Surrogate-model predictions

With estimated HSE06, we obtain for the (Pt_{C} + Al_{C}) complex in cubic C (space group Fd-3m) a binding energy of the complex (positive if bound) for E_F at the CBM of -0.81 eV. Calculations on the (La_{Be} + Ga_{Be}) complex in bromellite (BeO) with ML-predicted HSE06 yield a binding energy of the complex (positive if bound) for E_F at the CBM of 0.53 eV. With surrogate r²SCAN, we obtain for Nb_{i} migration in garnet Y3Al5O12 (space group Ia-3d) (q = +5) a migration barrier of 1.79 eV. Calculations on the (Cu_{i} + P_{O}) complex in monoclinic HfO2 (space group P21/c) with estimated HSE06 (remark: shallow levels aren't counted) yield an E(4+/6+) - E_VBM of 1.67 eV. With surrogate HSE06, we obtain for As_{i} migration in zinc-blende GaP (space group F-43m) (q = -1) a migration barrier of 0.89 eV. Calculations on the (Vac_{S} + Te_{S}) complex in 2H-MoS2 (space group P63/mmc) with ML-predicted HSE06 (remark: shallow levels aren't counted) yield an E(−/0) - E_VBM of 0.7 eV. With surrogate HSE06, we obtain for the (Cu_{i} + Be_{i}) complex in bixbyite In2O3 a binding energy of the complex (positive if bound) for neutral defects of -0.05 eV. Calculations on the (Cl_{i} + Ba_{Zr}) complex in monoclinic ZrO2 (space group P21/c) with surrogate HSE06 yield a binding energy of the complex (positive if bound) for Ba_{Zr}^2- + Cl_{i}^+ -> (Ba_{Zr}–Cl_{i})^- of 1.14 eV. With ML-HSE06, we obtain for the (Mg_{Sn} + Ca_{Sn}) complex in rutile SnO2 (space group P42/mnm) a binding energy of the complex (positive if bound) for Ca_{Sn}^- + Mg_{Sn}^0 -> (Ca_{Sn}–Mg_{Sn})^- of 1.52 eV. Calculations on N_{i} migration in wurtzite ZnO (space group P63mc) (q = 0) with ML-r²SCAN yield a migration barrier of 1.78 eV. With estimated HSE06, we obtain for B on Si's site next to Na on Si's site in β-Si3N4 (space group P63/m) (remark: shallow levels aren't counted) an E_CBM - E(2−/−) of 3.99 eV. With ML-r²SCAN, we obtain for vacancy-mediated As diffusion on the O sublattice in bixbyite Y2O3 (space group Ia-3) (q = +1) a migration barrier of 2.21 eV. With estimated HSE06, we obtain for the (Fe_{Al} + C_{O}) complex in α-Al2O3 (remark: shallow levels aren't counted) an E(2+/3+) - E_VBM of 2.16 eV. With ML-predicted HSE06, we obtain for the (Vac_{O} + Vac_{Ce}) complex in ceria (CeO2) a binding energy of the complex (positive if bound) for Vac_{Ce}^4- + Vac_{O}^2+ -> (Vac_{Ce}–Vac_{O})^2- of 2.07 eV. With ML-HSE06, we obtain for the (P_{Ga} + Hf_{Ga}) complex in zinc-blende GaAs a binding energy of the complex (positive if bound) for Hf_{Ga}^+ + P_{Ga}^2+ -> (Hf_{Ga}–P_{Ga})^3+ of -0.51 eV. Calculations on the (Sc_{Si} + O_{C}) complex in 4H-SiC (space group P63mc) with surrogate HSE06 yield a binding energy of the complex (positive if bound) for O_{C}^+ + Sc_{Si}^- -> (O_{C}–Sc_{Si})^0 of 2 eV.